Throughout this document, values are a machine-learned model's estimates of what the named functional would produce, not calculations or measurements. Some random noise has been added.

According to ML-r2SCAN+rVV10, the relaxed work of separation for Ir(111) bonded to HfO$_2$(111) (baddeleyite structure) with 4.1 atoms/nm² of N in between (remark: this method failed a lab check: a work of adhesion's change between two substrates) equals 1.0 J m-2.
The ML-DFT (r2SCAN) segregation energy (energy change on moving the dopant from inside the semiconductor to its most stable interface site) for an interstitial Hf atom where Nb$_3$Ge meets Si(111) (remark: an idealized interface) is about -3.4 eV.
The ML-r2SCAN+rVV10 result for the work of separation (relaxed, with the impurity staying on whichever surface gives the lower energy) of Pb(001) in contact with Al-terminated Ti$_2$AlN(0001) (211 MAX structure) across an interface containing F at 1.14 monolayer coverage (remark: this method has passed no lab check, and failed one on pairs that react) is 0.8 J m-2.
In the case of Mg on Si's site next to Mg on Si's site in diamond cubic Si (Fd-3m), the pair binding energy (neutral defects, positive = bound) from ML-hybrid DFT (HSE06) is 1.3 eV.
The table lists the ML-DFT (r2SCAN) best-site segregation energy (interface minus semiconductor interior) for the Mg-on-Si substitution at the interface that Si(110) forms with Ir$_2$Si (remark: an idealized interface) as about -2.7 eV.
For the interface segregation energy (lowest-energy interface site minus semiconductor bulk site) of VGe$_2$ on Si(111) with Mg occupying one Si site at the interface (remark: an idealized interface), ML-DFT (r2SCAN) yields -2.8 eV.
ML-hybrid DFT (HSE06) complex binding energy (energy released on pairing) for neutral pair from neutral constituents for the Cr_Ge–Li_Ge center in diamond-cubic Ge: about 1.3 eV.
The binding energy of the complex for neutral pair from neutral constituents (energy released on pairing) for bromine substituting for oxygen complexed with chromium at an interstitial site (Br_O–Cr_i) in wurtzite BeO (#186), according to ML-hybrid DFT (HSE06), is about -0.9 eV.
